## Ta2ZnAl4Ge (tantalum zinc aluminum germanide) (C2/m)
ML-r2SCAN results
shear modulus G: 104 GPa

## intermetallic Mg4GaPb5 (P4/mmm)
ML-PBEsol results
shear modulus G: 8.9 GPa

## Cd3I2 (cadmium iodide) (C2/m)
ML-r²SCAN+D4 results
shear modulus G: 7.1 GPa

## Li7Ti9Al3VZn14 (Cmcm)
ML-r2SCAN results
shear modulus G: 55 GPa

## TiIr2O6 (Pmma)
ML-r2SCAN results
shear modulus G: 101 GPa

## Si10H10BrNO3 (P21)
ML-r²SCAN+rVV10 results
shear modulus G: 7.3 GPa

## Sc4ZrN2 (P3m1)
ML-r2SCAN results
shear modulus G: 51 GPa

## LiGaSi2O6 (P21/c)
ML-r2SCAN results
shear modulus G: 74 GPa

## Nb2Te (niobium telluride) (Cmcm)
ML-r²SCAN+D4 results
shear modulus G: 35.0 GPa

## Al2Ge2O7 (P21/c)
ML-r²SCAN+U results
shear modulus G: 73 GPa

## Lu2Te3Ru4B3 (P6/mmm)
ML-r2SCAN results
shear modulus G: 73 GPa

## RhBaAsF (P4/nmm)
ML-r2SCAN results
shear modulus G: 37.8 GPa